Surrogate-model predictions for real and hypothetical materials (not first-principles results):

Crystal & Symmetry & Method & Remark & Result \\
\hline
F-43m BN(110) on Cmc21 ZrGeTe4(010) & - & ML-r2SCAN+rVV10 with HSE06 band edges & - & valence-band offset (BN minus ZrGeTe4) -2.96 eV \\
tetragonal FrClBr & I4/mmm & ML-r2SCAN+rVV10 & - & hole eff. mass 2.41 m0 \\
Sr(001) on an orthorhombic perovskite-structured LaScO3(100) substrate & - & ML-r2SCAN+rVV10 & this method failed a lab check & interface separation energy 0.89 J/m^2 \\
tetragonal YCo2As3 & I4/mmm & ML-r2SCAN+rVV10 & - & ΔHf -0.64 eV atom⁻¹ \\
monoclinic CdF2·H2O & P2_1 & ML-r2SCAN+rVV10 & - & ΔHf -1.77 eV atom⁻¹ \\
Sb(01-12)–1L-InSe interface & - & ML-r2SCAN+rVV10 & - & work per unit area to rigidly separate the interface 0.30 J/m^2 \\
monoclinic Cs6Ti2Ga3F22 & Cc & ML-DFT (r2SCAN) & - & ΔHf -3.28 eV atom⁻¹ \\
GaN channel with an amorphous N2O3 dielectric & - & ML-r2SCAN with hybrid band edges & a learned potential made the glass; this method failed a lab check & electron injection barrier 2.67 eV \\